crystal; symmetry; functional; B/G
Sc6Si2Te3S; C2/m, #12; ML-r2SCAN+rVV10; 1.51